# Estimates from a network trained on simulations for possibly hypothetical materials

Q: What does ML-r2SCAN give for Sn4As3 on Si(110)?
A: The interface energy is 0.59 J/m².

Task: estimate the ML-r2SCAN result for a NiAl/AlN (101̄0) stack.
Answer: interface energy 2.25 J/m²

Task: estimate the ML-r2SCAN result for a HfPt₃/AlN (0001) stack.
Answer: interface energy 2.15 J/m²

Task: estimate the ML-r2SCAN result for a V₂Ga₅/GaAs (001) stack.
Answer: interface energy 1.06 J/m²

Q: What does ML-r2SCAN give for an ErPt₂/InAlP₂ (001) stack?
A: The interface energy is 0.26 J/m².

Task: estimate the ML-r2SCAN result for a Ru₂Si/InAlP₂ (001) stack.
Answer: interface energy 0.73 J/m²

Task: estimate the ML-r2SCAN result for a Nb₃Au₂/InGaAs₂ (001) stack.
Answer: interface energy 0.37 J/m²

Q: What does ML-r2SCAN give for an Er₃Si₅/InAlP₂ (001) stack?
A: The interface energy is -0.19 J/m².

Task: estimate the ML-r2SCAN result for TiNi on AlSb(001).
Answer: interface energy 0.53 J/m²

Q: What does ML-r2SCAN give for a CuS₂/Ge (110) stack?
A: The interface energy is 0.04 J/m².

Q: What does ML-r2SCAN give for a Ti₅Ge₃/CdSe (0001̄) stack?
A: The interface energy is -0.07 J/m².

Task: estimate the ML-r2SCAN result for a Hf₃Si₂/AlGaN₂ (0001) stack.
Answer: interface energy 0.11 J/m²

Task: estimate the ML-r2SCAN result for Rh3Se8 on 6H-SiC(000-1).
Answer: interface energy 1.40 J/m²

Q: What does ML-r2SCAN give for Mg3La on Si(111), with segregated H?
A: The interface energy is -0.11 J/m².

Task: estimate the ML-r2SCAN result for a BePd/CdZnTe₂ (110) stack.
Answer: interface energy 0.86 J/m²

Task: estimate the ML-r2SCAN result for a GdB₆/CdSe (0001) stack.
Answer: interface energy -0.08 J/m²